Mg3YO3Cl3 (Pnma), at 300 K / ML-r2SCAN+rVV10 / upper cut-off frequency enclosing 90% of the integrated spectral thermal conductivity κ(ω) 313 cm^-1
CaGa2S4 (Cccm), antisite gallium on the calcium sublattice, in the growth that favours it most / ML-r2SCAN with HSE06 band edges (remark: further charges may be stable) / E_form at the VBM (q = 0) 1.85 eV
ZnInGaTeSe3 (P1) / ML-r2SCAN+rVV10 and r2SCAN / maximum energy harvesting figure of merit 0.33 GPa
Mg2In2Te3O11 (C2/m) / ML-r2SCAN + spin-orbit coupling / VB spin-splitting coefficient α 0.0000 eV Å
BaSi2Se4 (Fddd) / ML-r2SCAN+rVV10 / single-crystal elastic constant C11 52 GPa
CaMnTeO6 (P312) / ML-r2SCAN+U / electron eff. mass (ab plane) 5.5 m0
CaO(110)/Cd(0001) interface / ML-r2SCAN+rVV10 / equilibrium interfacial distance d0 2.60 Å
ErNiB4 (I4/mmm) / ML-r²SCAN / figure of merit ρ0λ 23.6 ×10⁻¹⁶ Ω m²
HfTiO4 (P1) / ML-r²SCAN / F_vib(298 K) 46 meV/atom
olivine-type Ca2SiS4 / ML-r2SCAN+rVV10 and r2SCAN / band strength A of the most intense IR absorption 578 km/mol
Pt2PdGa (P4/mmm) / ML-r²SCAN / electronic density of states at the Fermi level N(EF) 0.77 per eV per atom
Ra2SrSnO (Imma) / ML-r2SCAN+rVV10 / density of states at the Fermi level 0.0143 per eV per atom
C26H26Pt8 (P-1) / ML-r2SCAN+rVV10 shifted to the HSE06 gap / Abbe number Vd 8.5
RbNaIrF6 (P312) / ML-r²SCAN / ΔEf with SOC -2.38 eV atom⁻¹
Cs5Ba5Mn10Ga12O18 (I-4) / ML-r²SCAN / spin polarisation at the Fermi level -3 %
NiPd6Sb (C2/m) / ML-r²SCAN / estimated band gap with SOC 0.00 eV
CaZrBr2O8 (P63mc) / ML-r²SCAN / polaron binding energy for electrons 255 meV
TiHSeF (R3m) / ML-r2SCAN+rVV10 / ab-plane hole mass 0.65 m0
Mg4AlGe3 (P1) / ML-r²SCAN / interband part of Im ε(ω) at a photon energy of 3 eV 26.9
Pm-3m LaCd(100) on Pnma SrNbO3(010) / ML-r2SCAN+rVV10 / Φ(LaCd) − Φ(SrNbO3) 0.77 eV
La5In24Sn16Pd20 (I4/mmm) / ML-r²SCAN / interband part of Im ε(ω) at a photon energy of 2 eV 22.7
Ca3Cr3SbSi2O14 (P-3) / ML-r2SCAN+U / n-type DOS effective mass 7.0 m0
YTaCo2Ga (Imm2) / ML-r²SCAN / single-crystal elastic constant C66 64.5 GPa
Sr15Eu3CuAs11 (Amm2) / ML-r2SCAN+rVV10 / E 61 GPa